# Learned estimates of DFT results for real and hypothetical materials (not first-principles results)

Calculations on Ir(111) deposited on orthorhombic perovskite-structured SrSnO3(001) with ML-r2SCAN+rVV10 with HSE06 band edges yield an electron barrier of 0.73 eV.
With ML-r2SCAN+rVV10 with HSE06 band edges, we obtain for Ni(111) on CaZrO3(001) (orthorhombic perovskite structure) an electron barrier of 1.94 eV.
Calculations on Y(0001) deposited on olivine-structured BeAl2O4(101) with ML-r2SCAN+rVV10 with HSE06 band edges yield an electron barrier of 3.41 eV.
With ML-r2SCAN+rVV10 with HSE06 band edges, we obtain for W(110) deposited on cubic perovskite-structured KMgF3(110) an electron barrier of 3.19 eV.
Calculations on Ag(001) deposited on zabuyelite-structured Li2CO3(001) with ML-r2SCAN+rVV10 with HSE06 band edges yield an electron barrier of 3.55 eV.
Calculations on Pt(111) on V2O5(001) (shcherbinaite structure) with ML-r2SCAN+rVV10 with HSE06 band edges yield an electron barrier of 0.50 eV.
Calculations on Ga(010) deposited on Sr-terminated orthorhombic perovskite-structured SrZrO3(101) with ML-r2SCAN+rVV10 with HSE06 band edges yield an electron barrier of 1.42 eV.
Calculations on Re(0001) deposited on orthorhombic perovskite-structured LaGaO3(120) with ML-r2SCAN+rVV10 with HSE06 band edges yield an electron barrier of 2.26 eV.
Calculations on Al(111) deposited on SiO2(101) (α-cristobalite type) with ML-r2SCAN+rVV10 with HSE06 band edges yield an electron barrier of 3.25 eV.
With ML-r2SCAN+rVV10 with HSE06 band edges, we obtain for Sb(0001) on La2SiO5(−101) (X1 oxyorthosilicate structure) an electron barrier of 3.51 eV.
Calculations on CuAu(101) on Y2Si2O7(110) (thortveitite structure) with ML-r2SCAN+rVV10 with HSE06 band edges yield an electron barrier of 2.89 eV.
Calculations on Cu3Au(111) on K-ended KMgF3(001) (cubic perovskite structure) with ML-r2SCAN+rVV10 with HSE06 band edges yield an electron barrier of 5.72 eV.
Calculations on Rh(001) deposited on antifluorite-structured Li2O(110) with ML-r2SCAN+rVV10 with HSE06 band edges yield an electron barrier of 3.74 eV.
Calculations on Bi(0001) deposited on fluorite-structured BaF2(111) with ML-r2SCAN+rVV10 with HSE06 band edges yield an electron barrier of 3.86 eV.
With ML-r2SCAN+rVV10 with HSE06 band edges, we obtain for Na(110) on YVO4(110) (zircon structure) an electron barrier of 0.13 eV.
With ML-r2SCAN+rVV10 with HSE06 band edges, we obtain for Mo(110) deposited on orthorhombic perovskite-structured SrHfO3(001) an electron barrier of 1.44 eV.